Surrogate-model predictions

Task: estimate the estimated HSE06 result for the Ge_Ga-Re_Ga complex in β-Ga2O3 (C2/m).
Answer: energy released by the reaction Ge_Ga(+1) + Re_Ga(0) → Ge_Ga–Re_Ga(+1) 0 eV

Q: What does ML-estimated r2SCAN give for Re migration by the vacancy mechanism in SiC (F-43m) (3C, on C's site, paired with a vacancy of C, charge -1)?
A: The migration energy is 4.73 eV.

Q: What does ML-predicted HSE06 give for the Al_Sn-Na_Sn complex in rutile SnO2 (remark: shallow levels aren't counted)?
A: The thermodynamic -3/-4 level above the valence band is 2.56 eV.

Task: estimate the ML-estimated HSE06 result for the nearest-neighbour configuration of the Co interstitial and Lu on the Hf sublattice in monoclinic HfO2 (P21/c) (remark: shallow levels aren't counted).
Answer: transition level above valence band (+2/+1) 1.57 eV

Q: What does estimated HSE06 give for Au migration by the interstitial mechanism in SiO2 (P3221) (α-quartz, charge 0)?
A: The migration barrier is 0.31 eV.

Q: What does ML-estimated HSE06 give for substitutional Al on the Zn sublattice paired with interstitial Li in wurtzite ZnO (P63mc)?
A: The binding energy (positive if they attract) (Al_Zn(+1) + Li_i(+1) → Al_Zn–Li_i(+2)) is -0.59 eV.

Q: What does ML-estimated HSE06 give for silicon at a hafnium site next to tin at a silicon site in zircon-type HfSiO4 (remark: shallow levels aren't counted)?
A: The -2/-3 charge-state transition energy above the VBM is 6.28 eV.

Q: What does ML-estimated HSE06 give for a nearest-neighbor pair of titanium in place of one zirconium atom and silicon replacing an oxygen atom in monoclinic ZrO2 (P21/c) (remark: shallow levels aren't counted)?
A: The +4/+2 level, VBM-referenced is 2.67 eV.

Q: What does surrogate HSE06 give for Ca on La's site next to Y on La's site in hexagonal La2O3?
A: The fixed-charge binding energy (q = +1) is 0.36 eV.

Q: What does surrogate HSE06 give for Be on In's site next to Hf on In's site in bixbyite In2O3 (remark: shallow levels aren't counted)?
A: The location of ε(+1/0) above the valence band edge is 0.82 eV.

Q: What does ML-estimated HSE06 give for Ag in place of one B atom next to a N interstitial in h-BN (P63/mmc) (remark: shallow levels aren't counted)?
A: The thermodynamic -2/-3 level above the valence band is 4.78 eV.

Q: What does estimated HSE06 give for the nearest-neighbour pair of a single Fe interstitial and K at an interstitial site in anatase TiO2 (I41/amd)?
A: The binding energy of the complex formed via Fe_i(+3) + K_i(+1) → Fe_i–K_i(+4) is -0.26 eV.